Machine-learning estimates, not calculations

Crystal & Method & Remark & Result \\
\hline
P42/mnm RuO2(100) on Pm-3m Ni3Ge(100) & ML-estimated r2SCAN+rVV10 & - & work of interfacial separation 2.91 J/m2 \\
Pm-3m SrTl(100) on Fm-3m LaSe(100) & ML-estimated r2SCAN+rVV10 & - & work of interfacial separation 1.05 J/m2 \\
L12 TmIn$_3$(110)/orthorhombic Ba$_2$ZnAs$_2$(010) stack & ML-estimated r2SCAN+rVV10 & this method failed a lab check: work of separation & work of interfacial separation 0.87 J/m2 \\
Pd(111)/Al$_2$SiO$_5$(001) & ML-estimated r2SCAN+rVV10 & this method failed a lab check: a work of adhesion's change between two substrates & work of separation (WoS) 1.02 J/m2 \\
hexagonal Hf$_5$Si$_3$(10$\bar{1}$0)/orthorhombic Sb$_2$Se$_3$(101) stack & ML-estimated r2SCAN+rVV10 & this method failed a lab check: work of separation & work of interfacial separation 2.72 J/m2 \\
cubic LaB$_6$(111)/cubic ScAl$_3$(110) stack & ML-estimated r2SCAN+rVV10 & - & work of interfacial separation 1.68 J/m2 \\
zircon-type TaBO$_4$(110)/tetragonal KN$_3$(112) stack & ML-estimated r2SCAN+rVV10 & - & work of interfacial separation 0.75 J/m2 \\
hexagonal MgB$_2$(10$\bar{1}$1)/rutile-type RuO$_2$(110) stack & ML-estimated r2SCAN+rVV10 & - & work of interfacial separation 3.09 J/m2 \\